Machine-learning estimates, not calculations

As on O's site next to interstitial O in rutile TiO2 [P42/mnm] was studied in ML-predicted hybrid DFT (HSE06), where its binding energy of the complex (positive means attraction) for $\mathrm{As_{O}}^{•••}$ + $\mathrm{O_{i}}^{×}$ -> ($\mathrm{As_{O}}$-$\mathrm{O_{i}}$)$^{•••}$ equals 1.33 eV.
A complex of an O interstitial and an Ag-for-Hf substitution ($\mathrm{O_{i}}$–$\mathrm{Ag_{Hf}}$) in monoclinic HfO$_{2}$ [P2$_{1}$/c] was studied in surrogate hybrid DFT (HSE06) (remark: shallow levels aren't counted), where its (-1/-2) double acceptor level below the conduction band equals 3.63 eV.
Migration of the Mn interstitial in ordered ferroelectric HfZrO$_{4}$ (neutral) was studied in ML-predicted DFT (r2SCAN), where its migration barrier equals 1.8 eV.
Diffusion of the $\mathrm{W_{Zn}}$-$\mathrm{V_{Zn}}$ complex in zincblende ZnSe (+2 charge state) was studied in ML-hybrid DFT (HSE06), where its migration barrier equals 2.08 eV.
A complex of Mn in an interstitial position and a substitutional Bi impurity ($\mathrm{Mn_{i}}$–$\mathrm{Bi_{Si}}$) in diamond cubic Si [Fd-3m] was studied in ML-predicted hybrid DFT (HSE06), where its binding energy of the complex (positive means attraction) for neutral pair from neutral constituents equals 0.44 eV.
Within estimated hybrid DFT (HSE06), a complex of a Mg-for-Al substitution and a Lu-for-Al substitution (MgAl–LuAl) in rhombohedral LaAlO$_{3}$ [R-3c] is found to have a binding energy of the complex (positive means attraction) for $\mathrm{Lu_{Al}}^{×}$ + $\mathrm{Mg_{Al}}$′ -> ($\mathrm{Lu_{Al}}$-$\mathrm{Mg_{Al}}$)′ of 0.05 eV.
Within ML-predicted hybrid DFT (HSE06), Ti on Ga's site next to a vacancy of Ga in zinc-blende GaAs [F-43m] is found to have a binding energy of the complex (positive means attraction) for E$_{F}$ at the CBM of 0.28 eV.
Within ML-estimated DFT (r2SCAN), migration of the C interstitial in α-quartz SiO$_{2}$ (+4 charge state) is found to have a migration barrier of 1.34 eV.
Within ML-estimated hybrid DFT (HSE06), Mo on C's site next to interstitial C in C [Fd-3m] is found to have a binding energy of the complex (positive means attraction) for $\mathrm{Mo_{C}}^{•}$ + $\mathrm{C_{i}}^{×}$ -> ($\mathrm{Mo_{C}}$-$\mathrm{C_{i}}$)$^{•}$ of 3.85 eV.
A complex of Cr in an interstitial position and a Ti-for-Si substitution ($\mathrm{Cr_{i}}$–$\mathrm{Ti_{Si}}$) in beta-Si$_{3}$N$_{4}$ [P6$_{3}$/m] was studied in ML-hybrid DFT (HSE06), where its binding energy of the complex (positive means attraction) for $\mathrm{Ti_{Si}}$′ + $\mathrm{Cr_{i}}^{×}$ -> ($\mathrm{Ti_{Si}}$-$\mathrm{Cr_{i}}$)′ equals 1.06 eV.
Br on As's site next to interstitial Ni in CuAu-type InGaAs2 (an ordered alloy) was studied in estimated hybrid DFT (HSE06) (remark: shallow levels aren't counted), where its (+2/0) transition level above the valence band equals 0.61 eV.
Al on Zn's site next to Hf on Zn's site in wurtzite ZnO [P63mc] was studied in ML-estimated hybrid DFT (HSE06), where its binding energy of the complex (positive means attraction) for neutral pair from neutral constituents equals -0.87 eV.
Within ML-predicted hybrid DFT (HSE06), a complex of a Sc-for-Zr substitution and a Fe-for-Zr substitution (ScZr–FeZr) in monoclinic ZrO$_{2}$ [P2$_{1}$/c] is found to have a binding energy of the complex (positive means attraction) for $\mathrm{Fe_{Zr}}$′′ + $\mathrm{Sc_{Zr}}$′ -> ($\mathrm{Fe_{Zr}}$-$\mathrm{Sc_{Zr}}$)′′′ of -0.3 eV.
Within ML-predicted hybrid DFT (HSE06), a complex of a Zn-for-Al substitution and a Br-for-N substitution (ZnAl–BrN) in w-AlN is found to have a binding energy of the complex (positive means attraction) for $\mathrm{Br_{N}}^{••}$ + $\mathrm{Zn_{Al}}$′ -> ($\mathrm{Br_{N}}$-$\mathrm{Zn_{Al}}$)$^{•}$ of 1.73 eV.
A complex of Fe in an interstitial position and a Be-for-Sc substitution ($\mathrm{Fe_{i}}$–$\mathrm{Be_{Sc}}$) in cubic Sc$_{2}$O$_{3}$ was studied in surrogate hybrid DFT (HSE06), where its binding energy of the complex (positive means attraction) for $\mathrm{Be_{Sc}}$′ + $\mathrm{Fe_{i}}^{•••}$ -> ($\mathrm{Be_{Sc}}$-$\mathrm{Fe_{i}}$)$^{••}$ equals 2.23 eV.
Within ML-predicted hybrid DFT (HSE06), Si migration by the interstitial mechanism in CaF2 [Fm-3m] (fluorite-type, charge +4) is found to have a migration barrier of 2.34 eV.
A complex of N in an interstitial position and a P-for-W substitution ($\mathrm{N_{i}}$–$\mathrm{P_{W}}$) in 2H-WS$_{2}$ was studied in estimated hybrid DFT (HSE06), where its binding energy of the complex (positive means attraction) for E$_{F}$ at the CBM equals -0.05 eV.
Within ML-predicted DFT (r2SCAN), migration of the Cr interstitial in bulk 2H-WSe$_{2}$ (neutral) is found to have a migration barrier of 1.08 eV.
Within surrogate DFT (r2SCAN), migration of the K interstitial in hexagonal BN (+1 charge state) is found to have a migration barrier of 0.29 eV.
A complex of Be in an interstitial position and Be in an interstitial position ($\mathrm{Be_{i}}$–$\mathrm{Be_{i}}$) in α-Al$_{2}$O$_{3}$ [R-3c] was studied in ML-estimated hybrid DFT (HSE06), where its binding energy of the complex (positive means attraction) for $\mathrm{Be_{i}}^{×}$ + $\mathrm{Be_{i}}^{×}$ -> ($\mathrm{Be_{i}}$-$\mathrm{Be_{i}}$)$^{×}$ equals 0.96 eV.
Within estimated hybrid DFT (HSE06), S on O's site next to Sc on Ge's site in alpha-quartz GeO2 [P3121] (remark: shallow levels aren't counted) is found to have a (0/-1) acceptor level above the valence band of 2.93 eV.
C on Sn's site next to Zn on Sn's site in rutile SnO2 [P42/mnm] was studied in ML-predicted hybrid DFT (HSE06), where its binding energy of the complex (positive means attraction) for $\mathrm{C_{Sn}}^{×}$ + $\mathrm{Zn_{Sn}}$′ -> ($\mathrm{C_{Sn}}$-$\mathrm{Zn_{Sn}}$)′ equals 1.08 eV.
Within ML-estimated hybrid DFT (HSE06), Cu on C's site next to Ge on Si's site in 4H-SiC [P63mc] (remark: shallow levels aren't counted) is found to have a (-1/-2) double acceptor level above the valence band of 2.13 eV.
As on Y's site next to a vacancy of Y in cubic Y2O3 [Ia-3] was studied in ML-hybrid DFT (HSE06) (remark: shallow levels aren't counted), where its (-1/-3) transition level above the valence band equals 3.51 eV.